Estimates for ideal, clean interfaces

Within ML-r2SCAN+rVV10, the Ti2C (100)/LiZn (100) interface is found to have a work of separation of 2.61 J/m².

the YZn (100)/Al (100) interface was studied in ML-r2SCAN+rVV10, where its work of separation equals 2.52 J/m².

Within ML-r2SCAN+rVV10, the TbZn (110)/TiSi2 (021) [Cmcm] interface is found to have a work of separation of 2.76 J/m².

Within ML-r2SCAN+rVV10, Ir (111) bonded to B-terminated MoB2 (0001) (rhombohedral MoB2 structure) (remark: this method has passed no lab check, and failed one on pairs that react) is found to have a work of separation of 4.09 J/m².

the Os (0001)/Pt3Si (11-1) interface was studied in ML-r2SCAN+rVV10, where its work of separation equals 4.77 J/m².

Within ML-r2SCAN+rVV10, the NdB6 (111)/Ti5Te4 (100) interface is found to have a work of separation of 0.54 J/m².

Within ML-r2SCAN+rVV10, the SrSn2As2 (0001)/NbSb2 (10-1) interface is found to have a work of separation of 0.59 J/m².

the HfS2 (0001)/BaSnF6 (11-20) interface was studied in ML-r2SCAN+rVV10, where its work of separation equals 0.23 J/m².

Within ML-r2SCAN+rVV10, the PtCoO2 (0001)/Sb (0001) interface is found to have a work of separation of 2.98 J/m².

Within ML-r2SCAN+rVV10, the Bi (01-12)/YH2 (111) interface is found to have a work of separation of 1.38 J/m².

the Al (111)/PrMg (110) interface was studied in ML-r2SCAN+rVV10, where its work of separation equals 1.95 J/m².

the Sr2TiO4 (001)/BaSrTi2O6 (110) [perovskite (100)] interface was studied in ML-r2SCAN+rVV10, where its work of separation equals 3.01 J/m².

the NiCl2 (0001)/In2O3 (110) interface was studied in ML-r2SCAN+rVV10, where its work of separation equals 0.33 J/m².

Within ML-r2SCAN+rVV10, the YGe3 (010)/t-ZrO2 (001) interface (remark: this method failed a lab check: work of separation) is found to have a work of separation of 1.54 J/m².

the CuAu3 (100)/cubic GaN (100) interface was studied in ML-r2SCAN+rVV10 (remark: this method failed a lab check: work of separation), where its work of separation equals 3.11 J/m².

the VN (100)/HfTe2 (0001) interface was studied in ML-r2SCAN+rVV10, where its work of separation equals 0.7 J/m².

Ta (110) bonded to BiOCl (001) (matlockite structure) was studied in ML-r2SCAN+rVV10 (remark: this method failed a lab check: a work of adhesion's change between two substrates), where its work of separation equals 0.72 J/m².

Within ML-r2SCAN+rVV10, the YGe3 (010)/LaCuO3 (01-12) interface is found to have a work of separation of 6.65 J/m².

the Zr2Se (010)/MoB2 (01-12) interface was studied in ML-r2SCAN+rVV10, where its work of separation equals 3.51 J/m².

Within ML-r2SCAN+rVV10, the SrPd5 (0001)/Na (110) interface is found to have a work of separation of 2 J/m².

Within ML-r2SCAN+rVV10, the Y3Ge5 (011)/Cr5B3 (101) interface is found to have a work of separation of 3.53 J/m².

Within ML-r2SCAN+rVV10, the Ga (111)/Te2O5 (10-1) interface (remark: this method failed a lab check: work of separation) is found to have a work of separation of 1.95 J/m².

Within ML-r2SCAN+rVV10, the Na2O (110)/cubic CdSe (110) interface is found to have a work of separation of 0.61 J/m².

Within ML-r2SCAN+rVV10, the tetragonal PbTiO3 (210)/CaIn2P2 (10-10) interface is found to have a work of separation of 0.71 J/m².

Within ML-r2SCAN+rVV10, the ZrIr3 (111)/CoSi2 (111) interface is found to have a work of separation of 4.21 J/m².

Within ML-r2SCAN+rVV10, the TiB2 (10-11)/YAg (111) interface is found to have a work of separation of 2.57 J/m².

the NiSi3P4 (102)/Sr2B2O5 (101) interface was studied in ML-r2SCAN+rVV10, where its work of separation equals 0.52 J/m².

the PdGe (101)/Cr (111) interface was studied in ML-r2SCAN+rVV10, where its work of separation equals 3.68 J/m².

Within ML-r2SCAN+rVV10, R-3m As(0001) on Pm-3m TiTc(111) is found to have a work of separation of 2.84 J/m².

Pm-3m NdZn(111) on I4/mcm CoSn2(110) was studied in ML-r2SCAN+rVV10, where its work of separation equals 2.83 J/m².

Within ML-r2SCAN+rVV10, the Ge2Sb2Te5 (0001)/MgB4 (100) interface is found to have a work of separation of 0.52 J/m².

Within ML-r2SCAN+rVV10, Cmcm Hf3AlN(021) on Pm-3m TmMg(110) is found to have a work of separation of 2.81 J/m².